Properties predicted by machine learning:

ML-r2SCAN+rVV10 run on AlOZr₆ (R-3, no. 148) finished: K0 = 117 GPa
ML-r2SCAN+rVV10 run on Sc16Te3 (R-3m) finished: K0 = 63 GPa